Surrogate-model predictions

According to surrogate HSE06, the nearest-neighbour configuration of Ru on the Si sublattice and Pt substituting for Si in Si-I has a fixed-charge binding energy (q = 0) of 1.35 eV.
At the surrogate HSE06 level, a C interstitial beside Zr substituting for Al in wurtzite AlN (space group P63mc) shows a stabilization energy of the pair in Zr_Al(+1) + C_i(-2) → Zr_Al–C_i(-1) of 2.47 eV.
According to surrogate HSE06, the Sc_Ga-Te_As pair in zinc-blende GaAs (space group F-43m) has a charge-conserving binding energy for Sc_Ga(0) + Te_As(+1) → Sc_Ga–Te_As(+1) of 0.09 eV.
According to ML-estimated HSE06, In on Hf's site next to La on Hf's site in monoclinic HfO2 has a binding energy of the pair in charge state -2 of -0.06 eV.
According to ML-predicted HSE06, Zn at a site normally held by Ge and the Zn-on-Ge substitution on neighbouring sites in germanium has an energy released by the reaction Zn_Ge(-2) + Zn_Ge(-2) + 2 h⁺ → Zn_Ge–Zn_Ge(-2) of -0.26 eV.
According to ML-HSE06, the Cr_i-Mn_i complex in 4H-SiC (space group P63mc) has a defect-pair binding energy for Cr_i(-1) + Mn_i(0) → Cr_i–Mn_i(-1) of 1.27 eV.
According to ML-predicted HSE06, a F_O substitution beside substitutional Ba on the Zr sublattice in baddeleyite (ZrO2) has a binding energy for all-neutral constituents of 4.1 eV.
At the estimated HSE06 level, substitutional Mo on the Ga site and Lu at a site normally held by Ga side by side in β-Ga2O3 shows a binding energy (positive if they attract) (Lu_Ga(0) + Mo_Ga(+2) → Lu_Ga–Mo_Ga(+2)) of 0.01 eV.
According to ML-estimated HSE06, a vacancy of Ge next to interstitial Cu in zinc-blende SiGe (space group F-43m) (an ordered alloy) has a binding energy (Fermi level at the valence band's top) of 1.28 eV.
At the ML-predicted HSE06 level, Na on Ga's site next to Y on Ga's site in alpha-GaN shows a neutral binding energy of 0.17 eV.
At the ML-predicted HSE06 level, Hf substituting for Sc next to one H atom in an interstitial position in cubic Sc2O3 shows a binding energy for all-neutral constituents of 3.6 eV.
According to ML-HSE06, the Nb_Mg-Cu_i pair in MgO (space group Fm-3m) has a complex binding energy for total charge -1 of 1.09 eV.
According to ML-predicted HSE06, a single Zn atom replacing In and an empty In lattice site on neighbouring sites in bixbyite In2O3 has a pair binding energy at total charge -4 of -0.97 eV.
According to ML-predicted HSE06, Sn on Ca's site next to interstitial Na in fluorite CaF2 has an energy lowering upon pairing, Sn_Ca(0) + Na_i(+1) → Sn_Ca–Na_i(+1) of 0.28 eV.
According to ML-HSE06, the Ga_Si-Ga_Si complex in sinoite (Si2N2O) has a binding energy (attraction positive) for Ga_Si(0) + Ga_Si(0) → Ga_Si–Ga_Si(0) of 0.48 eV.
At the estimated HSE06 level, Y substituting for Sn and S on the O sublattice side by side in alpha-SnO shows a binding energy for all-neutral constituents of -0.05 eV.